The following values are all machine-learning estimates of the named functional's results, rather than calculations or measurements. Some random noise has been added.

Next is a pair of adjacent defects in Ge (Fd-3m) comprising Te substituting for Ge and an extra Na atom between lattice sites (remark: all defects neutral), where ML-HSE06 puts the defect-pair binding energy at 0.0 eV.
Here the binding energy for the nearest-neighbour pair of an interstitial Sc atom and an interstitial B atom in SiGe, ordered as zinc blende (the real alloy is random) (remark: all defects neutral) is given by ML-HSE06 as 2.1 eV.
Applied to the 1NN complex of Mn substituting for Si with a single Cu atom replacing Si in SiGe, ML-HSE06 gives the pair stabilization energy (energy saved by combining two neutral defects into a neutral complex) as about 0.5 eV.
The ML-HSE06 number for the defect-pair binding energy of a pair of adjacent defects in SiGe, ordered as zinc blende (the real alloy is random) comprising one P atom in place of a host Ge atom and the Cu interstitial (remark: all defects neutral) is about 0.2 eV.
If you need the pair stabilization energy (energy saved by combining two neutral defects into a neutral complex) for the 1NN complex of a single Pd atom replacing Si with Ag substituting for Si in Si (Fd-3m), ML-HSE06 gives 0.9 eV.
For reference, the ML-HSE06 defect-defect binding energy for In at a site normally held by Si in the first coordination shell of an interstitial vanadium atom in SiGe, ordered as zinc blende (the real alloy is random) (remark: all defects neutral) is 1.32 eV.
Turning to an extra Li atom between lattice sites attached to a dopant-vacancy complex of composition BV in silicon, the ML-HSE06 sequential binding energy (energy with which the preformed neutral cluster holds one further neutral interstitial) amounts to about 2.0 eV.
If you need the binding energy (neutral pair relative to its separate neutral parts, positive if bound) for the Cr_Si substitutional defect paired with the Y_Si substitutional defect at nearest-neighbour distance in silicon, ML-HSE06 gives 2.5 eV.
The short answer is that the ML-HSE06 pair binding energy for a complex of C at a site normally held by Si and a single Pt atom replacing Si at nearest-neighbour separation in SiGe, ordered as zinc blende (the real alloy is random) (remark: all defects neutral) is 0.4 eV.
If ML-HSE06 is used for a defect pair in SiGe with the C_i defect next to a single Na interstitial, the resulting pair binding energy (energy of the isolated neutral defects minus that of the neutral pair) is about 1.19 eV.
Based on ML-HSE06, the binding energy (cost of moving the two defects far apart, all species neutral) for a complex of Na substituting for Ge and the Hf-on-Si substitution at nearest-neighbour separation in SiGe is estimated at 2.46 eV.
Checked the ML-HSE06 pairing energy (isolated neutral defects minus neutral pair, positive if bound) for a single Ag interstitial adjacent to interstitial Co in SiGe, ordered as zinc blende (the real alloy is random) and got 0.61 eV.
Note on a vacant site bordered by three As and one Al in substitutional positions in Ge: total association energy (energy released when the vacancy and all dopants come together, all species neutral) with ML-HSE06 is 4.8 eV.
ML-HSE06 predicts the defect-defect binding energy for a defect pair in Si with the Cu_Si substitutional defect next to substitutional As on the Si site (remark: all defects neutral) to be 2.2 eV.
